Learned estimates of DFT results for materials that may not exist (not simulated directly).

Crystal  Symmetry  Method  Drude plasma frequency [eV]
Sr3ZnCu3Rh3Au2  I4/mmm  ML-DFT (r2SCAN)  3.25
Nb24As17S10  Cm  ML-DFT (r2SCAN)  1.84
CaRuRhSb2  I-4m2  ML-DFT (r2SCAN)  3.51
Nb2CuSi2  C2/m  ML-DFT (r2SCAN)  2.73